formula, symmetry, theory, predicted smallest direct gap [eV]
CsCdWO6, No. 38, ML-HSE, 2.87
Ra2Zn3O5, No. 36, ML-r²SCAN, 1.99
W5Re2O22, No. 2, ML-r2SCAN+U, 1.98
BaYFeTiO6, No. 216, ML-r2SCAN+U, 2.40
CsNa2LiH4, No. 12, ML-r²SCAN, 3.70
CoGeTe4, No. 12, ML-r2SCAN0, 0.89
Y2ZrTeN2O5, No. 38, ML-HSE, 2.79
YZnI4, C2/m, ML-r2SCAN+D4, 1.11
Al4Sb3Se4, No. 149, ML-HSE, 1.22
Sb2B3N3Te2Br2, No. 150, ML-r2SCAN+rVV10, 1.08
KPdZrF7, Pnna, ML-HSE, 4.13
ZrNCl, R-3m, ML-r2SCAN+rVV10, 2.71
CsZr2Sb3O12, No. 167, ML-r²SCAN, 3.87
MgCdSi2As4, No. 82, ML-r²SCAN, 1.53
ReSi7O16, No. 1, ML-r²SCAN, 1.47
Sn3Te4S2, No. 21, ML-r2SCAN+rVV10, 0.82